Estimates from a network trained on simulations for real and hypothetical materials

Q: What does ML-r2SCAN shifted to the HSE06 gap give for ordered GaSb0.125As0.875 (space group F-43m)?
A: The static refractive index n(0) is 3.37.

Task: estimate the ML-r2SCAN+rVV10 shifted to the HSE06 gap result for C16H8F4I2P2O2 (space group P-1).
Answer: static refractive index n(0) 1.83

Task: estimate the ML-r2SCAN shifted to the HSE06 gap result for Be8Sn7SiAs16 (space group I-4).
Answer: static refractive index n(0) 3.27

Q: What does ML-r2SCAN shifted to the HSE06 gap give for K2Ge5C3 (space group P212121)?
A: The static refractive index n(0) is 3.04.

Task: estimate the ML-r2SCAN+U+rVV10 shifted to the HSE06 gap result for Tl3WCl7 (space group P4/mbm).
Answer: static refractive index n(0) 2.18

Q: What does ML-r2SCAN+rVV10 shifted to the HSE06 gap give for BaCaTl3AsCl13 (space group R3)?
A: The static refractive index n(0) is 2.09.

Q: What does ML-r2SCAN shifted to the HSE06 gap give for BeAl2SiN4 (space group I-42m)?
A: The static refractive index n(0) is 2.02.

Task: estimate the ML-r2SCAN shifted to the HSE06 gap result for NaAg3O2 (space group Ibam).
Answer: static refractive index n(0) 2.39

Q: What does ML-r2SCAN shifted to the HSE06 gap give for PbCoNbO5 (space group C2/c)?
A: The static refractive index n(0) is 2.36.

Task: estimate the ML-r2SCAN+rVV10 shifted to the HSE06 gap result for Se9H14ClNO6 (space group C2/c).
Answer: static refractive index n(0) 2.00

Task: estimate the ML-r2SCAN+rVV10 shifted to the HSE06 gap result for ordered Sr0.5Ca0.5Cl2 (space group P4/mmm).
Answer: static refractive index n(0) 1.71

Q: What does ML-r2SCAN shifted to the HSE06 gap give for CaBeP4O12 (space group C2/c)?
A: The static refractive index n(0) is 1.548.

Q: What does ML-r2SCAN+U shifted to the HSE06 gap give for ordered AgAl0.5Ga0.5O2 (space group P-3m1)?
A: The static refractive index n(0) is 2.21.

Q: What does ML-r2SCAN+rVV10 shifted to the HSE06 gap give for Sr8Sb4I6O5 (space group P-1)?
A: The static refractive index n(0) is 2.46.

Q: What does ML-r2SCAN shifted to the HSE06 gap give for Rb2InCoO4 (space group P-3m1)?
A: The static refractive index n(0) is 1.98.

Q: What does ML-r2SCAN+rVV10 shifted to the HSE06 gap give for Ge15H14BrVO2 (space group P-1)?
A: The static refractive index n(0) is 2.51.